Estimates from a network trained on simulations.

When the Ti impurity in Pd at T = 600 K is calculated with ML-r2SCAN, the grain-boundary segregation free energy ΔG$_{seg}$ is 0.0 eV.
We ran an ML model of the study of adsorption in HSE06 (starting from r2SCAN's structures) on a (0001)-oriented surface of Ti2AgN in P63/mmc and found that its HSE06-calculated oxygen adsorption energy ΔE_O is -3.2 eV.
We ran ML-r2SCAN on the (10-10) surface of Pd3PtSn4 in P63/mmc and found that its surface energy per unit area is 1.0 J/m².
When K replacing Ba in Ba$_{2}$Si in Pnma is calculated with ML-r2SCAN with HSE06 band edges (remark: further charges may be stable), the (0/1-) acceptor level above the valence band is 0.0 eV.